{"compound": "cubic CsNiF3", "space_group": "Pm-3m", "system": "neutral vacant nickel site (Va_Ni), Ni-rich conditions", "method": "ML-r2SCAN+U", "E_f [eV]": 6.03}